Rough figures, taken from calculations and perturbed at random

- monoclinic HfO2, first-neighbour pair formed by Mg occupying one Hf site and Lu occupying one Hf site: approximate HSE06 (remark: the host may rearrange around Lu_Hf–Mg_Hf(-1)) ε(-1/-3) − E_V 1.53 eV
- 4H-SiC, Cl_C-C_i complex: approximate HSE06 (remark: Cl_C–C_i(0) has rearranged away from the named sites; Cl_C–C_i(-1) has rearranged away from the named sites) transition level above valence band (0/-1) 2.75 eV
- InGaZnO4 (P2/m), Ga vacancy as a nearest neighbour of a single W atom replacing In, an ordered alloy: approximate HSE06 (remark: W_In–v_Ga(0) can rearrange into a lower defect; W_In–v_Ga can rearrange into a lower defect) transition level above valence band (0/-1) 3.36 eV